Estimated by a model fitted to DFT

We ran estimated r2SCAN+rVV10 on a CdBr2(0001) [P6_3mc]/MgBe2N2(0001) [P-3m1] junction and found that its work of separation is 0.23 J/m².

We ran estimated r2SCAN+rVV10 on a W(100) [Pm-3n]/LaCd(100) [Pm-3m] junction and found that its work of separation is 3.17 J/m².

We ran estimated r2SCAN+rVV10 on a Nb4O5(101) [P4_2/nmc]/RbH(100) [Fm-3m] junction (remark: this method failed a lab check: work of separation) and found that its work of separation is 1.15 J/m².

We ran estimated r2SCAN+rVV10 on a ZrSi(010) [Cmcm]/SrS(100) [Fm-3m] junction (remark: this method failed a lab check: work of separation) and found that its work of separation is 0.49 J/m².

When a Pd2B(110) [Pnnm]/CoGa(110) [Pm-3m] junction is calculated with estimated r2SCAN+rVV10, the work of separation is 2.59 J/m².

When the interface between Sn(100) and orthorhombic perovskite-structured NaTaO3(001) is calculated with estimated r2SCAN+rVV10 (remark: this method failed a lab check: a work of adhesion's change between two substrates), the work of separation is 0.49 J/m².

When P4/mmm TaRu(101) on Fm-3m Th(111) is calculated with estimated r2SCAN+rVV10, the work of separation is 3.36 J/m².

When a Be(0001) [P6_3/mmc]/LaCuOSe(102) [P4/nmm] junction is calculated with estimated r2SCAN+rVV10 (remark: this method failed a lab check: work of separation), the work of separation is 1.16 J/m².

We ran estimated r2SCAN+rVV10 on a CoAl(100) [Pm-3m]/HfIr3(100) [Pm-3m] junction and found that its work of separation is 6.92 J/m².

We ran estimated r2SCAN+rVV10 on a ZrGe2(010) [Cmcm]/Cu2ZnGeS4(001) [I-42m] junction (remark: this method failed a lab check: work of separation) and found that its work of separation is 1.63 J/m².

When a CaI2(0001) [P-3m1]/Li3N(10-10) [P6/mmm] junction is calculated with estimated r2SCAN+rVV10, the work of separation is 0.23 J/m².

We ran estimated r2SCAN+rVV10 on a Ti2Se(110) [Pnnm]/PtTe2(0001) [P-3m1] junction and found that its work of separation is 1.95 J/m².

We ran estimated r2SCAN+rVV10 on a B13C2(01-12) [R-3m]/Pt2B(0001) [P6_3/mmc] junction and found that its work of separation is 4.24 J/m².

When the interface between K(110) and olivine-structured BeAl2O4(100) is calculated with estimated r2SCAN+rVV10 (remark: this method failed a lab check: a work of adhesion's change between two substrates), the work of separation is 1.03 J/m².

We ran estimated r2SCAN+rVV10 on a V2AlC(0001) [P6_3/mmc]/NiWO4(120) [P2/c] junction (remark: this method failed a lab check: work of separation) and found that its work of separation is 2.81 J/m².

We ran estimated r2SCAN+rVV10 on the interface between Pb(111) and BaO-ended cubic perovskite-structured BaSnO3(001) (remark: this method failed a lab check: a work of adhesion's change between two substrates) and found that its work of separation is 0.54 J/m².